Estimated by a model fitted to DFT

{"compound": "I4/mmm In (101)/I4/mmm MoSi2 (110) interface", "method": "ML-estimated r²SCAN+rVV10", "W_sep [J/m2]": 1.72}
{"compound": "NiAl(110) on LaScO3(010) (orthorhombic perovskite structure)", "method": "ML-estimated r²SCAN+rVV10", "remark": "this method failed a lab check: a work of adhesion's change between two substrates", "W_sep [J/m2]": 1.5}
{"compound": "P21/m Pt6Si5 (001)/C2/m Nb6C5 (11-1) interface", "method": "ML-estimated r²SCAN+rVV10", "W_sep [J/m2]": 3.46}
{"compound": "P4/nmm CaHCl (001)/P212121 As2O5 (100) interface", "method": "ML-estimated r²SCAN+rVV10", "W_sep [J/m2]": 0.87}